ML estimates for known or invented materials (not first-principles results):

ML-r2SCAN meta-GGA predicts that YScNi8P (Amm2, no. 38) has an estimated bandgap of 0.0 eV. ML-r2SCAN meta-GGA predicts that CsNi2Si2 (I4/mmm, no. 139) has an estimated bandgap of 0.0 eV.